Estimates, from a fitted model

# ML-estimated α_L [10⁻⁶/K]; ML-estimated Young's modulus [GPa]; ML-estimated Debye temperature [kelvins]; ML-estimated heat of formation [eV per atom]; ML-estimated atomic volume Ω [Å³]
Rb3SbO3 25.8 28.1 187 -1.67 24
YSi13 (yttrium silicide) 6.3 129 527 -0.07 19.3
CaGa2Mn2O8 6.1 109 438 -2.28 12.6
HoIn2Pd2 14.3 84 202 -0.77 20
Si0.05Ga0.95 20.0 75 276 -0.04 18.8
BaCoSe2 (barium cobalt selenide) 14.5 55 219 -1.27 26
Cu3Sb2 17.3 94 266 -0.05 17.6
HgGa2Ge2O8 3.8 74 302 -1.82 14.0
intermetallic Cd0.69Mg0.31 26.7 56 218 -0.08 21
Mn2Sb0.9Bi0.1 27.2 62 224 -0.10 18.3
HfIrFeC (hafnium iridium iron carbide) (P6_3/mmc, hexagonal) 7.7 274 351 -0.58 12.7
CsBaCr2Br9 (cesium barium chromium bromide) 28.0 19.8 133 -1.54 32
AgIn5O8 (silver indium oxide) 8.4 137 367 -1.70 13.3
SrFeGe2O6 10.4 115 413 -2.21 12.8
NiNa3AsCO7 20.9 74 421 -1.79 12.0
SiTi0.82As0.18O3 5.7 171 609 -3.00 12.0
CrNa3H4NO8 27.8 36.7 365 -1.34 10.8
Zr4InN3 (zirconium indium nitride) 8.8 248 463 -1.57 14.5
Cd0.02Mg1.98PO5H 9.2 142 631 -2.70 9.8
Ti2CSe 10.5 264 621 -1.21 13.4
Mg6V5 13.9 92 403 0.09 17.9
Rb3Li(MoO4)2 32.8 31.3 233 -2.23 18.5
HfZnN2 (hafnium zinc nitride) 7.3 237 412 -1.20 12.2
Cu3Fe2Si3O12 6.6 168 545 -2.09 10.6